Within ML-r2SCAN, Hf₃Se₂S₄ [C2/m] is found to have an estimated band gap of 1.2 eV.
Pd₃B₇O₁₃Br [F4̄3c] was studied in ML-r2SCAN+U (remark: without LO-TO splitting), where its highest Γ-point phonon frequency equals 1240 cm^-1.
AlAsO₄ [Cmmm] was studied in ML-r2SCAN, where its electronic dielectric permittivity ε_el (r2SCAN meta-GGA) equals 3.7.
Within ML-r2SCAN, a-Ni₂₉Si₃₄B₂₈C₉ (at.%) (remark: a learned potential made the glass) is found to have a mass per unit volume of 5.1 g/cc.
Within ML-PBEsol, the (100) surface of Ti5Si4 [P41212] is found to have a WF of 4.2 eV.
Li₂V₄AsO₈F₄ [Pna2₁] was studied in ML-r2SCAN+U, where its G equals 52 GPa.
Within ML-r2SCAN+rVV10, OsB₂ (110) covered by Ca (111) (remark: this method failed a lab check) is found to have a W_sep of 2.9 J m⁻².
a-Ga₀.₆₂Mg₀.₃₈O₀.₈₂₇N₀.₃₂₂ was studied in ML-r2SCAN (remark: a learned potential made the glass), where its formation energy per atom (ΔE_f) equals -1.9 eV/atom.
BeAl₂Zn₂GeP₈ [Pnma] was studied in ML-r2SCAN+rVV10 (remark: without LO-TO splitting), where its highest Γ-point phonon frequency equals 555 cm^-1.
Interstitial Mg in K2Tl2OsO6 [C2/m] was studied in an ML model of the study of a defect (r2SCAN, against HSE06's band edges) (remark: further charges may be stable), where its formation energy of the defect with the Fermi level at mid-gap, under growth conditions that favour it equals 2.0 eV.
amorphous Mg56Al25Zn14Hf5 oxide was studied in ML-r2SCAN (remark: a learned potential made the glass), where its ε(0) equals 11.
Within ML-r2SCAN, the Y₁₀Ag₅Pt₆Rh₁₂(110) surface [Pmmm] is found to have a WF of 3.8 eV.